Br₆Mg₂Pb [P-31m] by ML-r2SCAN+rVV10 → effective hole mass for density of states calculations 1.36 mₑ
C₄H₁₆F₂CuN₄O₈ [P-1] by ML-r2SCAN+rVV10 → Debye temperature (Θ_D) 350 K
CoRh₇ [Fm-3m] by ML-r2SCAN → C12 202 GPa
SrLa2Sn9 [P4/mmm] by ML-r2SCAN → bulk modulus B 54 GPa
Y34Ge16SbSe7S10 [R3m] by ML-r2SCAN → reflectance at 633 nm 37.4 %
Ba2O(SeO4) [C2/m] by ML-r2SCAN shifted to the HSE06 gap → predicted onset–gap separation (E_onset − E_gap) 0.382 eV
InNi₂Sm₂ [Cmmm] by ML-r2SCAN (remark: 4f moments left out) → spin polarisation of the current 2 %
Ca₃Ni₄Si₄ [Immm] by ML-r2SCAN → product of resistivity and mean free path 14.9 ×10⁻¹⁶ Ω m²
S₂SeZn₃ [Cc] by ML-r2SCAN → effective mass of the hole polaron 0.78 mₑ
Mg₂N₂Zn [R-3m] by ML-r2SCAN shifted to the HSE06 gap → refractive index along the c axis at 589 nm 2.79
La₂Mo₂Ni₂Te₃Zn [I2₁2₁2₁] by ML-r2SCAN+rVV10 → reflectance at 550 nm 45.5 %
Cs₃NbOS₃ [R3m] by ML-r2SCAN+rVV10 → total magnetic moment per atom 0.000 μB/atom
CaFe2O4-type BaDy₂O₄ by ML-r2SCAN+rVV10 shifted to the HSE06 gap → coefficient of direct absorption for 589 nm light 0.0 per μm
TcHfNa2 [Fm-3m] by ML-r2SCAN → imaginary part of the interband dielectric function at 2 eV 16.4
Ir₂La₆OSn₃ [C2/m] by ML-r2SCAN+rVV10 → predicted E_gap with SO coupling 0.00 eV
Ag₉In₆Mg₁₅Zn₄ [P3m1] by ML-r2SCAN → C12 42 GPa
La₄O₇SSe₂Si₂ [I4₁/amd] by ML-r2SCAN → effective mass of conduction electrons within the a–b plane 4.1 mₑ
Ga₃Nb₁₂Si [Pmmm] by ML-r2SCAN → longitudinal sound velocity 5.44 km s⁻¹
Ga₂AsSb (001) contacted by ZrPd₃ by ML-r2SCAN with HSE06 band edges (remark: this method failed a lab check) → E_F − E_v at the interface 0.26 eV
CuPd₇ [I4/mmm] by ML-r2SCAN → V/N 14.6 Å^3/atom
Ba₉LaS₆ScSe₆ [P2/m] by ML-r2SCAN+rVV10 → cohesive energy with SOC 5.10 eV per atom
Fm-3m Rh2P(111) on P-6m2 TaN(10-10), fit 4 by ML-r2SCAN+rVV10 → contact potential -0.79 eV
CrPt₆V [P-6m2] by ML-r2SCAN → CIELAB lightness 83.3
barium yttrium tantalate [I4/m], 300 K by ML-r2SCAN → κ_L along c 2.16 W/(m·K)